According to ML-r2SCAN, the (101) Cd2CeGe2 surface (I4/mmm, tetragonal) has a mean tensile surface stress (τ11 + τ22)/2 of 0.8 N/m.
According to ML-r2SCAN+rVV10, the (100) Ba8CS6 surface (Fm-3m, cubic) has a mean tensile surface stress (τ11 + τ22)/2 of 0.7 N/m.
At the ML-r2SCAN level, the (21-34) TbSrSi2 surface (R-3m, rhombohedral) shows a mean tensile surface stress (τ11 + τ22)/2 of 0.8 N/m.
According to ML-r2SCAN+rVV10, the (001) SnPbS2 surface (P21/c, monoclinic) has a mean tensile surface stress (τ11 + τ22)/2 of 0.1 N/m.
According to ML-r2SCAN, the (114) RhHfTa6 surface (I4/mmm, tetragonal) has a mean tensile surface stress (τ11 + τ22)/2 of 3.1 N/m.
At the ML-r2SCAN level, the (100) MnMo2B2 surface (P4/mbm, tetragonal) shows a mean tensile surface stress (τ11 + τ22)/2 of 2.8 N/m.
According to ML-r2SCAN+U, the (001) Mn2Ca3O7 surface (I4/mmm, tetragonal) has a mean tensile surface stress (τ11 + τ22)/2 of 1.6 N/m.
According to ML-r2SCAN, the (001) K2LiLaB2O6 surface (P21/c, monoclinic) has a mean tensile surface stress (τ11 + τ22)/2 of -0.1 N/m.